Estimated by a model fitted to DFT

Calculations on Fm-3m Rb2S(111) on Pnma YScO3(110) with ML-estimated r²SCAN+rVV10 yield a work per unit area to separate the interface into two free surfaces of 0.95 J m⁻².